Properties predicted by machine learning.

According to ML-HSE, ClLaO (001) (P4/nmm) (from the bulk band edges) has a valence band maximum below the vacuum level of 8.1 eV.

According to ML-r²SCAN+D3, glassy Ga$_{0.35}$Sb$_{0.28}$Ge$_{0.19}$Y$_{0.12}$Se$_{0.06}$ (remark: a learned potential made the glass) has a formation energy of -0.4 eV per atom.